crystal; space group; method; interband ε2 (1.5 eV)
CrRh5Pt6; Immm; ML-r2SCAN; 40
Ni2 Zn2 Zr3; Cmcm; ML-r2SCAN; 28
In3 Mg5 Sn8; P2/m; ML-r2SCAN; 33
Cu2 La1 Pt2 Sr2 Y1; P3m1; ML-r2SCAN; 16